Formula & Symmetry & Theory & Shear modulus [GPa] \\
\hline
Ga$_{3}$La$_{4}$N$_{7}$ & P3$_{1}$, No. 144 & ML-r²SCAN & 60 \\